Calculated results with some random noise added

| Compound | Symmetry | Case | Method | Remark | Result |
|---|---|---|---|---|---|
| HfZrO4 | Pc | N occupying one O site and the W_Hf substitutional defect on neighbouring sites, an ordered alloy | approximate HSE06 | some electrons of N_O–W_Hf(-4) may be the host's own; some electrons of W_Hf(-3) may be the host's own; a level of N_O–W_Hf may be missing | binding energy of the -4 complex -0.48 eV |
| zinc-blende ZnTe | - | nearest-neighbour configuration of a vacancy left by a missing Zn atom and the Cl_Te substitutional defect | approximate HSE06 | - | binding energy (positive if they attract) (Cl_Te(+1) + v_Zn(-1) → Cl_Te–v_Zn(0)) 0.61 eV |
| monoclinic HfO2 | - | Ba on Hf's site next to Zr on Hf's site | approximate HSE06 | the host may rearrange around Ba_Hf–Zr_Hf(0); the host may rearrange around Ba_Hf(0) | charge-conserving binding energy for Ba_Hf(0) + Zr_Hf(0) → Ba_Hf–Zr_Hf(0) 0.22 eV |
| CuAu-I ordered InGaAs2 | P-4m2 | Si on In's site next to interstitial H, an ordered alloy | approximate HSE06 | - | binding energy associated with Si_In(+1) + H_i(+1) → Si_In–H_i(+2) 0.29 eV |
| InGaZnO4 | P2/m | H atom at an interstitial site beside Al at a Zn site, an ordered alloy | approximate HSE06 | - | binding energy at E_F = the conduction band's bottom -0.5 eV |
| bixbyite Y2O3 | - | O monovacancy and one Al atom in place of a host Y atom on neighbouring sites | approximate HSE06 | - | binding energy at E_F = the host's own trapped hole's level -0.33 eV |
| β-Ga2O3 | - | Be_Ga substitution next to Fe on the Ga site | approximate HSE06 | - | defect-pair binding energy for Be_Ga(-1) + Fe_Ga(-1) → Be_Ga–Fe_Ga(-2) -0.54 eV |
| α-quartz SiO2 | - | 1NN complex of one Li atom in an interstitial position with Zr at a site normally held by Si | approximate HSE06 | - | binding energy for all-neutral constituents 2.06 eV |